Read every value below as a machine-learned estimate of what the stated method would give, not as a calculation or measurement. Some random noise has been added.

The pair binding energy (energy of the isolated neutral defects minus that of the neutral pair) that ML-HSE06 assigns to polar orthorhombic HfO2 containing Si substituting for O and P substituting for Hf as nearest neighbours is 5.6 eV.
For the defect binding energy (pair and separate parts all uncharged, positive means bound) for Bi on the P sublattice paired with a single Cl atom replacing P at nearest-neighbour distance in zinc-blende InP, the ML-HSE06 value is 0.11 eV.
Using ML-HSE06, we find that the neutral-pair binding energy (positive when the pair is more stable than its separate neutral parts) for the nearest-neighbour pair of an extra W atom between lattice sites and substitutional B on the Zn site in InGaZnO4 (P2/m) is about 0.5 eV.
When the Zr_B substitutional defect adjacent to Sb occupying one B site in cubic BN is treated with ML-HSE06, the neutral-state binding energy is about -0.1 eV.
Estimated neutral binding energy (referenced to the two isolated neutral defects, positive if pairing is favoured) for an extra Li atom between lattice sites adjacent to one Ag atom in an interstitial position in GaAs (F-43m) (ML-HSE06): 0.9 eV.
The ML-HSE06 prediction for the defect-pair binding energy of the nearest-neighbour pair of the H_i defect and substitutional La on the Zn site in zinc-blende ZnTe (remark: all defects neutral) is 1.7 eV.
